# A fitted model's guesses for materials that may not exist (not first-principles results)

* Mn (R-3m), dilute Ge solute: ML-r²SCAN+rVV10 enthalpy of dissolution of the solute from its elemental form -0.51 eV
* BaBi2B4O10 (P2_1/c), Zr at the Bi position: ML-DFT-HSE06 (remark: further charges may be stable) (1+/0) charge transition level above the VBM 3.62 eV
* ordered W0.75Mo0.25C (Imm2): ML-DFT-r2SCAN E_f -0.14 eV/atom
* Ti4Pd4Au (I4/mmm): ML-DFT-r2SCAN bulk modulus B 167 GPa
* FeCu4Ag2I6Br2 (C2/m): ML-rev-vdW-DF2 estimated bandgap energy 0.36 eV
* MgLa on CdTe(001): ML-r²SCAN with HSE06 band edges (remark: this method failed a lab check) Schottky barrier height for electrons -0.13 eV
* Ta3OsC2(10-11) (P-6m2): ML-DFT-r2SCAN surface energy per unit area 2.70 J/m^2
* β-Al0.5In0.25Ga1.25O3/β-(AlxGa1−x)2O3 (x = 0.75) on a (−201) β-Ga2O3 substrate: an ML model of a dielectric-dependent hybrid with spin–orbit coupling (remark: this method failed a lab check) barrier height for holes going from β-Al0.5In0.25Ga1.25O3 to β-Al1.5Ga0.5O3 0.52 eV
* Nd8BiCr7O24 (P-1): ML-r²SCAN+U bulk modulus B 185 GPa
* Cmcm TiSi2(021) on I41/amd YVO4(100): ML-r²SCAN+rVV10 with HSE06 band edges (remark: this method failed a lab check) Schottky barrier height for electrons 0.35 eV
* I4/mmm Ba4Sb2O(001) on Fm-3m MgO(100): ML-r²SCAN+rVV10 (remark: this method failed a lab check) work of separation (WoS) 0.44 J/m^2
* C6H6BBrO2(111) (P-1): ML-r²SCAN+rVV10 ionisation energy 6.04 eV
* LiCuO (I4/mmm), C at the O position: ML-r²SCAN with HSE06 band edges (remark: further charges may be stable) (0/1−) charge transition level above the VBM 1.34 eV
* HfZn2 contact to CdSe(0001): ML-r²SCAN with HSE06 band edges (remark: this method failed a lab check) Schottky barrier height for electrons -0.49 eV
* Mn2AsAl2Zn2(150) (Cmmm): ML-DFT-r2SCAN E_vac − EF 4.28 eV
* Y5Mn2AlZnGa3 (Fm-3m): ML-DFT-r2SCAN shear modulus 43.0 GPa